According to ML-r2SCAN+rVV10 with HSE06 band edges, a CuAl₂(110) (I4/mcm) contact to Ge(110) (Fd-3m) (remark: this method failed a lab check) has a Schottky barrier Φ_n of 0.7 eV.